ordered Al₀.₅Ga₀.₅CoCuO₄ [P4₁, tetragonal] by ML-r2SCAN+U and HSE06 -> static relative permittivity 10.0
Sr₁₅BeIn₁₆O₄₀ [P1, triclinic] by ML-r²SCAN -> shear elastic modulus 52 GPa